Surrogate-model predictions (not first-principles results).

| crystal | space group | method | plasma frequency [eV] |
|---|---|---|---|
| Ba6Co15NiPd2 | F-43m, #216 | ML-r²SCAN | 2.23 |
| Hf10Si4Ge6Os5 | C2, #5 | ML-r²SCAN | 1.81 |